Properties predicted by machine learning.

formula; functional; remark; shift in threshold voltage [V]
amorphous SiO2/HfO2 gate stack with 75% C–25% Ho oxide dipole layer; ML-DFT-r2SCAN; "a learned potential made the glass; this method failed a lab check; the HfO2 is largely crystalline"; -0.487
amorphous SiO2/HfO2 with an oxide layer of 50% Sr and 50% Ti; ML-DFT-r2SCAN; "a learned potential made the glass; this method failed a lab check; the HfO2 is largely crystalline"; -0.628
amorphous SiO2/HfO2 with an oxide layer of 50% Pr and 50% Zr; ML-DFT-r2SCAN; "a learned potential made the glass; this method failed a lab check; the HfO2 is largely crystalline"; -0.373
amorphous SiO2/HfO2 gate stack with 50% La–50% Ba oxide dipole layer; ML-DFT-r2SCAN; "a learned potential made the glass; this method failed a lab check; the HfO2 is largely crystalline"; -1.065
amorphous SiO2/HfO2 gate stack with 75% Ga–25% Ce oxide dipole layer; ML-DFT-r2SCAN; "a learned potential made the glass; this method failed a lab check; the HfO2 is largely crystalline"; -0.109
amorphous SiO2/HfO2 with an oxide layer of 75% V and 25% Th; ML-DFT-r2SCAN; "a learned potential made the glass; this method failed a lab check; the HfO2 is largely crystalline"; -0.238
amorphous SiO2/HfO2 gate stack with 50% Zn–50% Li oxide dipole layer; ML-DFT-r2SCAN; "a learned potential made the glass; this method failed a lab check; the HfO2 is largely crystalline"; -0.690
amorphous SiO2/HfO2 gate stack with 75% Pr–25% Nb oxide dipole layer; ML-DFT-r2SCAN; "a learned potential made the glass; this method failed a lab check; the HfO2 is largely crystalline"; -0.463
amorphous SiO2/HfO2 gate stack with 75% Pr–25% Sn oxide dipole layer; ML-DFT-r2SCAN; "a learned potential made the glass; this method failed a lab check; the HfO2 is largely crystalline"; -0.490
amorphous SiO2/HfO2 with an oxide layer of Rb, at 3.6×10¹⁴ cations/cm²; ML-DFT-r2SCAN; "a learned potential made the glass; this method failed a lab check; the HfO2 is largely crystalline"; -2.192
amorphous SiO2/HfO2 gate stack with 75% Nd–25% Be oxide dipole layer; ML-DFT-r2SCAN; "a learned potential made the glass; this method failed a lab check; the HfO2 is largely crystalline"; -0.463
amorphous SiO2/HfO2 with an oxide layer of 75% Ac and 25% Pb; ML-DFT-r2SCAN; "a learned potential made the glass; this method failed a lab check; the HfO2 is largely crystalline"; -0.758
amorphous SiO2/HfO2 gate stack with 75% Ac–25% Ra oxide dipole layer; ML-DFT-r2SCAN; "a learned potential made the glass; this method failed a lab check; the HfO2 is largely crystalline"; -0.740
amorphous SiO2/HfO2 gate stack with 50% Be–50% Ge oxide dipole layer; ML-DFT-r2SCAN; "a learned potential made the glass; this method failed a lab check; the HfO2 is largely crystalline"; 0.089
amorphous SiO2/HfO2 gate stack with 50% In–50% Lu oxide dipole layer; ML-DFT-r2SCAN; "a learned potential made the glass; this method failed a lab check; the HfO2 is largely crystalline"; -0.171
amorphous SiO2/HfO2 with an oxide layer of 75% Tc and 25% Hg; ML-DFT-r2SCAN; "a learned potential made the glass; this method failed a lab check; the HfO2 is largely crystalline"; -0.432
amorphous SiO2–HfO2 dielectric stack incorporating an interlayer of gadolinium oxide; ML-DFT-r2SCAN; "a learned potential made the glass; this method failed a lab check; the HfO2 is largely crystalline"; -0.446
amorphous SiO2/HfO2 with an oxide layer of 75% Pm and 25% Tc; ML-DFT-r2SCAN; "a learned potential made the glass; this method failed a lab check; the HfO2 is largely crystalline"; -0.453
amorphous SiO2/HfO2 gate stack with 75% Gd–25% Nb oxide dipole layer; ML-DFT-r2SCAN; "a learned potential made the glass; this method failed a lab check; the HfO2 is largely crystalline"; -0.305
amorphous SiO2/HfO2 gate stack with 75% La–25% P oxide dipole layer; ML-DFT-r2SCAN; "a learned potential made the glass; this method failed a lab check; the HfO2 is largely crystalline"; -0.558
amorphous SiO2/HfO2 gate stack with 75% W–25% Li oxide dipole layer; ML-DFT-r2SCAN; "a learned potential made the glass; this method failed a lab check; the HfO2 is largely crystalline"; -0.494
amorphous SiO2/HfO2 gate stack with 75% Te–25% Al oxide dipole layer; ML-DFT-r2SCAN; "a learned potential made the glass; this method failed a lab check; the HfO2 is largely crystalline"; -0.661
amorphous SiO2/HfO2 gate stack with 75% Dy–25% Eu oxide dipole layer; ML-DFT-r2SCAN; "a learned potential made the glass; this method failed a lab check; the HfO2 is largely crystalline"; -0.406
amorphous SiO2/HfO2 gate stack with 75% Zr–25% Sc oxide dipole layer; ML-DFT-r2SCAN; "a learned potential made the glass; this method failed a lab check; the HfO2 is largely crystalline"; -0.087